SrNbO3 (Pm-3m) | ML-r²SCAN | resistivity at 300 K 12 μΩ cm
orthorhombic CaMgSi2 (Pnma) | ML-r²SCAN | resistivity at 300 K 45 μΩ cm
tetragonal Sc2ZrRu (P4/mmm) | ML-r²SCAN | resistivity at 300 K 26 μΩ cm
Ca6Nb2IrS6 (P-3m1) | ML-r²SCAN | resistivity at 300 K 94 μΩ cm
ScCu2 (I4/mmm) | ML-r²SCAN | resistivity at 300 K 12 μΩ cm
monoclinic BiSc3Te2 (C2/m) | ML-r²SCAN | resistivity at 300 K 46 μΩ cm
orthorhombic MnPtCu (Pmm2) | ML-GGA-PBEsol | resistivity at 300 K 11 μΩ cm
orthorhombic SrMgSi2Pt12 (Cmm2) | ML-PBEsol + SOC | resistivity at 300 K 42 μΩ cm
orthorhombic Cu4Se5Te (Pmmn) | ML-r²SCAN | resistivity at 300 K 88 μΩ cm
monoclinic MoCuZr (C2/m) | ML-r²SCAN | resistivity at 300 K 35 μΩ cm
K2SrCu2 (P42/mnm) | ML-r²SCAN | resistivity at 300 K 27 μΩ cm
cubic OCu3 (Pm-3m) | ML-GGA-PBEsol | resistivity at 300 K 25 μΩ cm
CaLaZrScC2N2 (Pm) | ML-r²SCAN | resistivity at 300 K 61 μΩ cm
tetragonal Zr2Ti4Ga3N3 (P4/mmm) | ML-r²SCAN | resistivity at 300 K 52 μΩ cm
orthorhombic La2IrCu3 (Pmmn) | ML-r²SCAN | resistivity at 300 K 46 μΩ cm
hexagonal LaAuSn (P-62m) | ML-r²SCAN | resistivity at 300 K 65 μΩ cm
orthorhombic ScInSn (Cmcm) | ML-r²SCAN | resistivity at 300 K 22 μΩ cm
tetragonal Sc2Zn (I4/mmm) | ML-GGA-PBEsol | resistivity at 300 K 49 μΩ cm
hexagonal ZnNi3B2 (P6222) | ML-r²SCAN | resistivity at 300 K 30 μΩ cm
rhombohedral HfNb2Ni9 (R-3m) | ML-r²SCAN | resistivity at 300 K 39 μΩ cm
cubic La6Ni6As17 (I-43m) | ML-r²SCAN | resistivity at 300 K 97 μΩ cm
tetragonal RhIn5 (I4/mcm) | ML-GGA-PBEsol | resistivity at 300 K 44 μΩ cm
orthorhombic Y5Mg4Pd2 (Pbam) | ML-r²SCAN | resistivity at 300 K 81 μΩ cm
Nb7Al7C2 (P2/m) | ML-r²SCAN | resistivity at 300 K 51 μΩ cm
tetragonal La12V6Sn8Ir3 (I4/mmm) | ML-r²SCAN | resistivity at 300 K 227 μΩ cm
AlGaFe2Tc2 (Cm) | ML-r²SCAN | resistivity at 300 K 70 μΩ cm
hexagonal CaZnSi (P63/mmc) | ML-r²SCAN | resistivity at 300 K 73 μΩ cm
tetragonal SrNiSi6 (P4/mmm) | ML-r²SCAN | resistivity at 300 K 22 μΩ cm
orthorhombic Y2SiS (Cmcm) | ML-r²SCAN | resistivity at 300 K 40 μΩ cm
trigonal Ni3As2Ir2WS2 (P3121) | ML-r²SCAN | resistivity at 300 K 77 μΩ cm
orthorhombic Ca2La2Y3 (Cmmm) | ML-r²SCAN | resistivity at 300 K 106 μΩ cm
orthorhombic La2YHfCuC18 (Cmcm) | ML-r²SCAN | resistivity at 300 K 18 μΩ cm